Estimated by a model fitted to DFT

[ML-predicted HSE] diamond cubic silicon, vacancy adjacent to a substitutional silver dopant: binding energy (positive if they attract) (Fermi level at the valence band's top) = 2.77 eV
[surrogate HSE] β-silicon carbide, beryllium at an interstitial site adjacent to substitutional aluminum on the carbon site: binding energy (positive if they attract) (Al_C(0) + Be_i(+2) → Al_C–Be_i(+2)) = 1.07 eV
[ML-estimated HSE] alpha-quartz SiO2 [P3221], Al on Si's site next to a vacancy of Si: binding energy (positive if they attract) (Al_Si(-1) + v_Si(-3) → Al_Si–v_Si(-4)) = -1.33 eV
[ML-HSE] 2H-molybdenum disulfide [No. 194], substitutional silicon on the molybdenum site adjacent to substitutional selenium on the sulfur site: binding energy (positive if they attract) (Se_S(0) + Si_Mo(0) → Se_S–Si_Mo(0)) = -0.02 eV
[surrogate HSE] zinc-blende boron nitride, substitutional hafnium on the boron site adjacent to substitutional aluminum on the boron site: binding energy (positive if they attract) (Al_B(0) + Hf_B(+1) → Al_B–Hf_B(+1)) = -0.08 eV
[surrogate HSE] theta-alumina, nickel at an interstitial site adjacent to substitutional phosphorus on the aluminum site: binding energy (positive if they attract) (P_Al(+2) + Ni_i(+1) → P_Al–Ni_i(+3)) = -1.05 eV
[ML-predicted HSE] baddeleyite-type hafnium oxide, nitrogen at an interstitial site adjacent to nitrogen at an interstitial site: binding energy (positive if they attract) (N_i(-3) + N_i(-3) → N_i–N_i(-6)) = -1.05 eV
[estimated HSE] beta-gallium oxide, substitutional chlorine on the oxygen site adjacent to substitutional silver on the gallium site: binding energy (positive if they attract) (Ag_Ga(-2) + Cl_O(+1) → Ag_Ga–Cl_O(-1)) = 1.46 eV
[ML-predicted HSE] wurtzite aluminum nitride [No. 186], nitrogen self-interstitial adjacent to substitutional antimony on the aluminum site: binding energy (positive if they attract) (Fermi level at mid-gap) = 1.73 eV
[ML-HSE] zinc-blende ZnS, sulfur self-interstitial adjacent to substitutional indium on the zinc site: binding energy (positive if they attract) (Fermi level at mid-gap) = 0.11 eV
[ML-predicted HSE] HfZrO4 [Pc], In on Zr's site next to Y on Zr's site, an ordered alloy: binding energy (positive if they attract) (In_Zr(0) + Y_Zr(0) → In_Zr–Y_Zr(0)) = 0.79 eV
[estimated HSE] bixbyite indium oxide [No. 206], beryllium at an interstitial site adjacent to substitutional carbon on the oxygen site: binding energy (positive if they attract) (C_O(+4) + Be_i(+2) → C_O–Be_i(+6)) = -2.37 eV
[ML-predicted HSE] InGaZnO4 [P2/m], Ca on Zn's site next to Re on In's site, an ordered alloy: binding energy (positive if they attract) (Fermi level at the valence band's top) = -0.05 eV
[surrogate HSE] wurtzite gallium nitride, substitutional niobium on the gallium site adjacent to substitutional calcium on the gallium site: binding energy (positive if they attract) (Ca_Ga(-1) + Nb_Ga(+2) → Ca_Ga–Nb_Ga(+1)) = 1.23 eV